Pt₂Sn₃ on an O-terminated diamond(110) substrate / ML-r2SCAN / interface energy 1.56 J/m²
Sc₃Si₅ on a ZnO(0001̄) substrate / ML-r2SCAN / interface energy -4.57 J/m²
Rh₂P on a CdZnTe₂(110) substrate / ML-r2SCAN / interface energy 1.04 J/m²
ZrSi₂ on a Ge(001) substrate / ML-r2SCAN / interface energy 0.51 J/m²
ZrRh₃ on a GaAs(001) substrate / ML-r2SCAN / interface energy 0.24 J/m²
V₃Ge on a 4H-SiC(0001̄) substrate / ML-r2SCAN / interface energy 1.85 J/m²
V₃Rh on a 6H-SiC(0001̄) substrate / ML-r2SCAN / interface energy 1.76 J/m²
Ni₂Ga₃ on a 4H-SiC(0001̄) substrate / ML-r2SCAN / interface energy 1.87 J/m²